Estimates, from a fitted model

Each compound, then its ML-estimated bandgap [electronvolts]
Pbca PtSeS = 0.79
Zn0.03Ga0.97N = 3.23
C2 La7O5F11 = 6.68
Rb2SnBr5.39I0.61 = 2.23
P-1 Nb0.4Ta1.6Tl4Se11 = 1.16
Pr2Fe2O7 = 0.72
Ba5Gd8Zn4S21 = 2.72
YV0.97Fe0.03Se2O8 = 2.48
Sm0.3Nd2.7ReO8 = 2.28
Ga1.5Cu0.5Se2.8 = 1.69
ScBi2Se4Cl = 0.87
CaBe1.9Zn0.1N2 = 3.25
MgLaCuTe3 = 1.23
CsBi3O5 = 2.69
MnBa7B4N11 = 1.75
Cs2Sr3V4O14 = 3.03